Surrogate-model predictions for possibly hypothetical materials:

formula  space group  case  method  remark  result
MgWO4 (magnesium tungstate)  F-43m  -  ML-DFT-r2SCAN  -  bulk elastic modulus 61 GPa
Fm-3m Tl2PtCl6(100) on P2/c InTaO4(11-1)  -  -  ML-r²SCAN+rVV10 with HSE06 band edges  -  barrier height for holes going from Tl2PtCl6 to InTaO4 1.00 eV
As2Te3 (001)/TiO2 (101) [P42/mnm]  -  -  ML-r²SCAN+rVV10 with HSE06 band edges  -  barrier height for holes going from As2Te3 to TiO2 2.45 eV
Ag2TaSbO6  Pmn21  -  ML-r²SCAN+rVV10  -  shear modulus 66 GPa
amorphous tantalum-boron-phosphorus (12 at.% Ta, 20 at.% B and 68 at.% P)  -  -  ML-DFT-r2SCAN  a learned potential made the glass  mass density ρ_m 5.16 g/cc
HfNi3  Pm-3m  Hf–Ni antisite pair, charge: 0  ML-DFT-r2SCAN  -  energy required to interchange two atoms on nearby lattice sites 3.41 eV
NaSr2GdSn12O16  Pm  -  ML-DFT-r2SCAN  -  conduction-band effective mass 0.66 m₀
AcNiRuO6  Ama2  -  ML-DFT-r2SCAN  -  shear modulus 48.7 GPa
Lu3Sc12GaN16  I4/mmm  -  ML-DFT-r2SCAN  without LO-TO splitting  highest phonon wavenumber at q = 0 (without LO–TO splitting) 654 cm⁻¹
CoSi2 on a Cd2SeTe (001) substrate  -  -  ML-DFT-r2SCAN  -  interface energy 1.58 J/m^2
P4/mmm TiAl(110) on I-42d CuInTe2(001)  -  -  ML-r²SCAN+rVV10 with HSE06 band edges  this method failed a lab check  n-type Schottky barrier 0.56 eV
single-layer WSe2 with a ZnO0.73N0.18 overlayer  -  -  ML-r²SCAN with hybrid band edges  a learned potential made the glass; this method failed a lab check  conduction-edge offset (Zn1O0.73N0.18 relative to WSe2) -0.17 eV